# Output of a DFT surrogate for possibly hypothetical materials

beta-Mg₂Si, point defect Ca_Mg by ML-r2SCAN with HSE06 band edges (remark: further charges may be stable) => transition level below conduction band (+1/0) 0.67 eV